ML estimates (not calculations).

| crystal | space group | theory | remark | result |
|---|---|---|---|---|
| TlErO3(121) slab | Pnma | ML-r²SCAN | 4f levels left out | ionization energy 6.31 eV |
| a-Hf0.8Al0.2O1.38N0.35/SiGe3 heterojunction | - | ML-r2SCAN with hybrid band edges | a learned potential made the glass; this method failed a lab check | electron barrier 1.93 eV |
| Al2Mg2Te2AsP | P21/m | ML-r²SCAN | - | electronic permittivity by r2SCAN 6.51 |
| 3C-SiC(110) covered by Sr5Si3 | - | ML-r2SCAN with HSE06 band edges | this method failed a lab check | electron barrier 0.61 eV |
| Hf7Ca2O16 | P-31c | ML-r²SCAN | - | electronic permittivity 4.22 |
| BaMn2O(AsO4)2 | P-1 | ML-r2SCAN+U | - | shear modulus 33.1 GPa |
| Ti4La3CaO12 | C2/m | ML-r2SCAN+U | - | hole mass 3.5 m_e |
| V3Mo2Au | P4/mmm | ML-r²SCAN | - | formation energy -0.07 eV per atom |